Machine-learning estimates, not calculations

ML-predicted r2SCAN+rVV10 gives AuSn(101̄0) on silver zinc tin sulfide (001) (remark: this method failed a lab check: work of separation) an interfacial work of separation of 0.9 J/m2.

ML-predicted r2SCAN+rVV10 gives R-3m PdCoO2(0001) on P42/nmc ZrO2(001) (remark: this method failed a lab check: work of separation) an interfacial work of separation of 2.3 J/m2.

ML-predicted r2SCAN+rVV10 predicts that Cu₂SnTe₃(010) on aluminum antimonide (110) (remark: this method failed a lab check: work of separation) has an interfacial work of separation of 1.1 J/m2.

ML-predicted r2SCAN+rVV10 gives mercury polonide (100) on AuSn(101̄1) an interfacial work of separation of 1.1 J/m2.

ML-predicted r2SCAN+rVV10 gives scandium diboride (112̄0) on LaRu₂(100) an interfacial work of separation of 4.2 J/m2.

ML-predicted r2SCAN+rVV10 predicts that cesium auride (110) on boron subphosphide (101̄1) has an interfacial work of separation of 1.2 J/m2.

ML-predicted r2SCAN+rVV10 predicts that ruthenium aluminide (110) on zinc antimonate (100) (remark: this method failed a lab check: work of separation) has an interfacial work of separation of 2.7 J/m2.

ML-predicted r2SCAN+rVV10 gives niobium diselenide (0001) on potassium sulfide (111) (remark: this method failed a lab check: work of separation) an interfacial work of separation of 0.3 J/m2.

ML-predicted r2SCAN+rVV10 predicts that PrHg(111) on Rb₂PtC₂(112̄0) (remark: this method failed a lab check: work of separation) has an interfacial work of separation of 1.1 J/m2.

ML-predicted r2SCAN+rVV10 gives Ti₅Se₄(100) on ScNi₂(100) an interfacial work of separation of 1.5 J/m2.

ML-predicted r2SCAN+rVV10 predicts that strontium(111) on an ε-TaN-type tantalum nitride (112̄0) substrate (remark: this method has passed no lab check, and failed one on pairs that react) has an interfacial work of separation of 1.9 J/m2.

ML-predicted r2SCAN+rVV10 predicts that hafnium monosilicide (001) on YGa₂(112̄0) has an interfacial work of separation of 2.1 J/m2.